Machine-learning estimates, not calculations

Compound & Functional & Remark & Separation work [J m-2] \\
\hline
WC (11-20) on a Li2PdO2 (011) substrate & ML-predicted r2SCAN+rVV10 & this method failed a lab check: work of separation & 1.33 \\
Co2Si (001) on a K2SnCl6 (110) substrate & ML-predicted r2SCAN+rVV10 & this method failed a lab check: work of separation & 0.95 \\